| Crystal | Symmetry | System | Theory | Remark | Transition level above valence band (+1/0) [eV] |
|---|---|---|---|---|---|
| RbBSe3 | P21/c, no. 14 | H at an interstitial site | ML-DD-RSH-CAM | further charges may be stable | 1.21 |